Estimates, from a fitted model

compound | ML-estimated formation enthalpy [eV/atom]
NbGa$_{1.7}$Cu$_{0.3}$ = -0.35
Cd$_{18}$As$_{23}$ = -0.11
Rb$_{7}$EuI$_{9}$ = -1.72
Ti$_{0.85}$Mn$_{0.15}$H$_{1.5}$ = -0.48
monoclinic Mn(ClO$_{3}$)$_{2}$ [P2$_{1}$, No. 4] = -0.42
AsGe$_{4}$ = 0.01
Co$_{0.9}$Mn$_{0.1}$Te$_{1.77}$ = -0.26
Pb$_{3}$S = -0.24